Estimated by a model fitted to DFT

monoclinic HfO2 (space group P21/c), C at a Hf site beside As substituting for Hf / ML-estimated HSE06 / binding energy of the +4 complex: 0.5 eV
silicon, 1NN complex of Ag substituting for Si with substitutional Zn on the Si site / ML-predicted HSE06 / reaction energy gain for Ag_Si(0) + Zn_Si(-1) → Ag_Si–Zn_Si(-1): 1.69 eV
rutile SnO2, complex of substitutional Mo on the Sn sublattice and P in place of one Sn atom / surrogate HSE06 / binding energy, neutral complex from neutral partners: 0.21 eV
HfZrO4 (space group Pc), Li_Hf-W_Hf complex, an ordered alloy / ML-predicted HSE06 / binding energy of the complex formed via Li_Hf(+1) + W_Hf(+2) → Li_Hf–W_Hf(+3): 0.1 eV
θ-Al2O3 (space group C2/m), strontium replacing an aluminum atom paired with yttrium in place of one aluminum atom / ML-HSE06 / binding energy of the neutral pair: 0.2 eV
α-quartz SiO2, one As atom in place of a host O atom adjacent to a single Mg atom replacing Si / surrogate HSE06 / binding energy (positive if they attract) (As_O(+1) + Mg_Si(0) → As_O–Mg_Si(+1)): 6.18 eV
wurtzite GaN, I on N's site next to Sn on Ga's site / ML-HSE06 / binding energy with pair and constituents neutral: 0.06 eV
2H-MoS2, In on Mo's site next to Ta on Mo's site / ML-predicted HSE06 / binding energy associated with In_Mo(-1) + Ta_Mo(-1) + h⁺ → In_Mo–Ta_Mo(-1): -0.13 eV